| crystal | space group | functional | RPBE ΔE_ads(*N) [eV] |
|---|---|---|---|
| AlIr(101) surface | P4/mmm | ML-RPBE | 0.4 |